# Properties predicted by machine learning for known or invented materials

When the junction between InxGa1−xAs (x = 0.4375) and InxGa1−xAs (x = 0.5) grown on InAs0.0625P0.9375(001) is calculated with ML-HSE06 + spin-orbit coupling (remark: this method failed a lab check), the valence band step from In0.5Ga0.5As to In0.4375Ga0.5625As is 0.02 eV.

We ran ML-r²SCAN on a Ni3Co(111) slab (Pm-3m) and found that its work function Φ is 4.96 eV.

We ran ML-r2SCAN+rVV10 on a TiBa2Se4(010) slab (I222) and found that its γ_surf is 0.42 J m-2.

When the (001) surface of RbCoHfS3 (P21/m) (from the bulk band edges) is calculated with ML-HSE, the ionization potential is 3.42 eV.

We ran ML-r²SCAN on Bi4Au3Nb3 (I-43d) and found that its direction-averaged phonon thermal conductivity of the isotopically pure crystal at 300 K from the Boltzmann transport equation with r2SCAN is 1.69 W/m·K.

When PaAgNaS3 (P2_1/c) is calculated with ML-r²SCAN, the effective hole mass is 20.7 m_0.

We ran ML-r2SCAN+rVV10 on Cs2Na2HgAs2 (P312) and found that its effective hole mass is 1.83 m_0.

We ran ML-r²SCAN on an In2Zr2S(10-11) slab (R-3m) and found that its γ_surf is 0.95 J m-2.

When amorphous Sb71La29 oxynitride with 20% N is calculated with ML-HSE (remark: a learned potential made the glass), the estimated band gap including tail states is 3.15 eV.

We ran ML-r2SCAN+rVV10 on glassy GeAsSe (atomic ratio Ge:As:Se = 32:25:43) (remark: a learned potential made the glass) and found that its tensile modulus is 25.7 GPa.

When the (10-1) surface of Sr3Si2As4 (P21/c) (from the bulk band edges) is calculated with ML-r²SCAN, the ionization potential is 3.97 eV.

We ran ML-r²SCAN on CaZn7InGa21Ag30 (P3) and found that its ħω_p is 4.72 eV.

When Ir(111) on top of bixbyite-structured In2O3(110) is calculated with ML-r2SCAN+rVV10 with HSE06 band edges, the electron Schottky barrier is 0.13 eV.

When zinc hydride (ZnH2) (Pa-3) is calculated with ML-TASK, the estimated energy band gap is 2.27 eV.

We ran ML-r²SCAN on Pd13Ag4Zn2YLa2 (P6_3/mmc) and found that its shear modulus μ is 42.3 GPa.

We ran ML-r²SCAN on Ir2BiSn4In7Ba (I4mm) and found that its estimated energy band gap is 0.00 eV.